# Learned estimates of DFT results for known or invented materials

* intermetallic HfV6Rh (space group No. 11): ML-r2SCAN degree of transport spin polarisation 0 %